Tl2ReTcSe4 in R-3, #148; ML-r2SCAN+rVV10; mean electron mass: 1.47 electron masses
Ba6Zn2SN4O(10-1) in P-1, #2; ML-r²SCAN; surface energy: 0.42 J/m²
Os(0001) on CaMoO4(001) (scheelite structure); ML-r2SCAN+rVV10 (remark: this method failed a lab check); work of separation: 1.00 J/m²
Sc2CuRhO6 in P-1, #2; ML-r2SCAN+U; energy of formation: -2.33 eV per atom
La4CoAg in C2/c, (010) surface; ML-r²SCAN; work function: 2.73 eV
amorphous Ge41Se43Si16; ML-r2SCAN with HSE06's shift (remark: a learned potential made the glass; this method failed a lab check); estimated Tauc gap: 0.91 eV
La in P6_3/mmc, #194, dilute Sn dopant; ML-r²SCAN; heat of solution from its element: -1.78 eV
Ca3MgO4(104) in P4/mmm, #123, from the bulk band edges; ML-r²SCAN; ionization potential: 4.36 eV